Calculated results with some random noise added

approximate HSE06 gives the 1NN complex of the V_Al defect with substitutional N on the O site in θ-Al2O3 (remark: N_O–v_Al(+2) can rearrange into a lower defect; N_O–v_Al can rearrange into a lower defect) a transition level above valence band (+3/+2) of 1.47 eV. approximate HSE06 predicts that Hf on La's site next to a vacancy of La in hexagonal La2O3 (P-3m1) has a transition level above valence band (+1/0) of 0.96 eV. approximate HSE06 predicts that a complex of Cd replacing a Ga atom and an extra, interstitial Ga atom in hexagonal GaN has a transition level for +2/0 relative to the VBM of 2.03 eV. approximate HSE06 predicts that the N_O-V_Sc pair in cubic Sc2O3 has a transition level above valence band (+4/+2) of 1.5 eV. approximate HSE06 gives Ga on Sb's site next to Si on Sb's site in zinc-blende GaSb a -1/-2 charge-state transition energy above the VBM of 0.82 eV. approximate HSE06 predicts that Cl on O's site next to Zn on Cu's site in cuprite Cu2O (remark: Cl_O–Zn_Cu(+2) is lower with its parts further apart) has a ε(+2/+1) − E_V of 0.21 eV. approximate HSE06 gives N on O's site next to interstitial H in alpha-quartz SiO2 (P3221) a location of ε(+1/0) above the valence band edge of 1.13 eV. approximate HSE06 gives aluminum replacing a carbon atom next to a magnesium atom occupying a carbon site in C (Fd-3m) a transition level above valence band (0/-1) of 1.28 eV. approximate HSE06 gives the F_O-Hf_Ga pair in β-Ga2O3 (remark: F_O–Hf_Ga(0) has rearranged away from the named sites; at or just beyond a band edge in HSE06) a thermodynamic +2/0 level above the valence band of 4.46 eV. approximate HSE06 predicts that C on O's site next to a vacancy of O in monoclinic HfO2 (remark: C_O–v_O(+6) may not be converged) has a ε(+6/+4) − E_V of 2.48 eV. approximate HSE06 gives Ge on Al's site next to Si on Al's site in wurtzite AlN (P63mc) a (+2/0) level measured from the valence band maximum of 4.52 eV. approximate hybrid DFT (HSE06) predicts that vanadium on the silicon site paired with the carbon self-interstitial in 4H-SiC has an ε(1+/0) − E_v of 1.16 eV. approximate HSE06 predicts that a complex of a Ge atom occupying a Si site and P in place of one Si atom in beta-Si3N4 (P63/m) (remark: Ge_Si–P_Si(-3) has rearranged away from the named sites; some electrons of Ge_Si–P_Si(-3) may be the host's own) has a ε(-1/-3) − E_V of 4.98 eV. approximate HSE06 predicts that the Mg_Ti-N_O pair in anatase TiO2 (remark: Mg_Ti–N_O(+5) has rearranged away from the named sites; Mg_Ti–N_O(+5) may not be converged) has a transition level above valence band (+5/+2) of 2.26 eV.